Crystal	Symmetry	System	Theory	Remark	Result
As2S2O9	P42/nmc	-	ML-r2SCAN	-	electronic zero-frequency reflectivity R(0) 0.082
Ag2CdGeO2Se2	C2, No. 5	point defect Vac_{Cd}, at the chemical potential limit most favorable to the defect	ML-r²SCAN with HSE06 band edges	further charges may be stable	E_form at the VBM (q = +1) 2.02 eV